# Output of a DFT surrogate for possibly hypothetical materials (not calculations)

formula; space group; system; functional; remark; result
SiBON glass (35.6 at.% Si, 2.3 at.% B, 37.3 at.% O and 24.9 at.% N); -; -; ML-r2SCAN with HSE06's shift; "a learned potential made the glass; this method failed a lab check"; predicted Tauc gap energy E_T 5.2 eV
BaLaCu2O5; P4/mmm; -; ML-r2SCAN; -; formation enthalpy -2.1 eV atom⁻¹
Ti₃Se₄(101̄0) (P6₃/m) on a ZrO₂(111) (Fm3̄m) substrate; -; -; ML-r2SCAN+rVV10 with HSE06 band edges; this method failed a lab check; barrier height Φ_Bn 0.6 eV
Li3Cu2S4O16; P1; -; ML-r2SCAN+U; -; bulk modulus K 42 GPa
Ti₄GeV₂O₁₅; C2/c; -; ML-r2SCAN+U; -; electron band mass 1.5 m₀
YSi₂(101̄1) (P6/mmm) grown on ZnS(101̄0) (P6₃mc) [4H polytype]; -; -; ML-r2SCAN+rVV10; this method failed a lab check; work of separation per unit area 0.7 J/m2
Rb8TiMo6O24; C2/m; (110) surface, from the bulk band edges; ML-r2SCAN; -; ionization energy 6.8 eV
amorphous La-doped Ta2O5 (7 cation % La); -; -; ML-r2SCAN; a learned potential made the glass; formation energy per atom -2.9 eV atom⁻¹
C₅H₇CdCl₂NO₂; P2₁2₁2₁; hydrogen–nitrogen anti-site defect pair, charge: 0; ML-r2SCAN; -; E_f (close antisite pair) 1.7 eV
La3ScGe2Se8; C2/c; -; ML-HSE06; -; formation enthalpy -1.6 eV atom⁻¹
interface between amorphous LaScO₃ and 4H-SiC; -; -; ML-r2SCAN with hybrid band edges; "a learned potential made the glass; this method failed a lab check"; electron injection barrier 0.3 eV
TiMoMn₂; Fm3̄m; -; ML-PBEsol; -; electrical resistivity at 300 K 13 micro-ohm cm
LaGdIn₂O₆; Pbam; -; ML-HSE06; -; predicted VBM–CBM gap 3.9 eV
WNi₆Cu; P4/mmm; -; ML-r2SCAN; -; predicted VBM–CBM gap 0.0 eV
Rh(111) coating on ScN(001) (rock salt type); -; -; ML-r2SCAN+rVV10 with HSE06 band edges; -; barrier height Φ_Bn 0.1 eV
ZrIr₂/6H-SiC(0001) interface; -; -; ML-r2SCAN with HSE06 band edges; this method failed a lab check; barrier height Φ_Bn 1.3 eV
Al(001) on Sr-ended SrZrO3(101) (orthorhombic perovskite structure); -; -; ML-r2SCAN+rVV10 with HSE06 band edges; -; barrier height Φ_Bn 0.9 eV
AgSbPb₂S₄Cl₂; F4̄3m; -; ML-r2SCAN; -; high-frequency dielectric constant ε_∞ (r2SCAN) 6.8
yttrium gallium garnet (Y₃Ga₅O₁₂); -; Hᵢ; an ML model of the study of a defect (r2SCAN, against HSE06's band edges); further charges may be stable; mid-gap defect formation energy in the most favourable chemical-potential limit 0.6 eV
V(110) coating on In₂O₃(110) (bixbyite structure); -; -; ML-r2SCAN+rVV10; this method failed a lab check; interface separation energy 3.7 J/m2
Co₂NiGe; I4/mmm; -; ML-r2SCAN; -; formation enthalpy 0.0 eV atom⁻¹
MoP(101̄1) (P6̄m2) grown on AgScO₂(0001) (R3̄m); -; -; ML-r2SCAN+rVV10; this method failed a lab check; work of separation per unit area 2.0 J/m2
C₁₂H₁₂B₂N₄; P2₁/c; -; ML-r2SCAN+rVV10; -; modulus of rigidity 5 GPa
Sr₃PbSe₄; P4/nmm; -; ML-r2SCAN+rVV10; -; modulus of rigidity 29 GPa
Cd(0001) on Ti-ended TiB2(0001) (aluminium diboride structure); -; -; ML-r2SCAN+rVV10; this method failed a lab check; interface separation energy 3.0 J/m2
Se-Te-Ge glass (31 at.% Te and 7 at.% Ge, balance Se); -; -; ML-r2SCAN+rVV10; a learned potential made the glass; elastic modulus 15 GPa
Cs₂GeAs₂(1 0 0) surface; Ibam; -; ML-r2SCAN; -; surface energy σ 0.1 J/m2
In₀.₀₆₂₅Ga₀.₉₃₇₅As₀.₆₈₇₅P₀.₃₁₂₅–Al₀.₆₈₇₅Ga₀.₃₁₂₅As₀.₈₇₅Sb₀.₁₂₅ heterointerface, coherently strained to (001)-oriented GaAs; -; -; ML-HSE06 + spin-orbit coupling; this method failed a lab check; VBO (In₀.₀₆₂₅Ga₀.₉₃₇₅As₀.₆₈₇₅P₀.₃₁₂₅ − Al₀.₆₈₇₅Ga₀.₃₁₂₅As₀.₈₇₅Sb₀.₁₂₅) 0.0 eV
BaCrO3; P63/mmc; -; ML-HSE06; -; predicted VBM–CBM gap 0.7 eV
WSi₂(110)/single-layer ZrSe₂ junction; -; -; ML-r2SCAN+rVV10; -; W_ad (unrelaxed) 1.0 J/m2
KTlO₂; P6₃/mmc; -; ML-r2SCAN; without LO-TO splitting; highest-frequency Γ mode without LO–TO splitting 450 cm⁻¹
silicon gallium oxide glass (Si₀.₇₉Ga₀.₂₁O₁.₈₉₅); -; -; ML-r2SCAN+rVV10; a learned potential made the glass; mass per unit volume 2.6 g/cc